Estimates from a network trained on simulations for materials that may not exist (not simulated directly):

ML-r²SCAN predicts that Ti12Ni9Sn10Ge3 (Pmma) has a 11 component of the elastic stiffness tensor in Voigt notation of 228 GPa.
ML-r²SCAN gives LaAu3Ho4O12 (Im-3) a 11 component of the elastic stiffness tensor in Voigt notation of 279 GPa.
ML-r²SCAN gives Y₂N₅ (P2₁/c) a 11 component of the elastic stiffness tensor in Voigt notation of 187 GPa.
ML-r²SCAN predicts that Sc₃Ge₄ (P1̄) has a 11 component of the elastic stiffness tensor in Voigt notation of 164 GPa.